Estimates for ideal, clean interfaces

| Compound | Method | Remark | Ideal work of separation [J/m^2] |
|---|---|---|---|
| interface between Ti(0001) and V-ended 211 MAX-type V₂AlC(0001) | ML-r2SCAN+rVV10 | this method has passed no lab check, and failed one on pairs that react | 5 |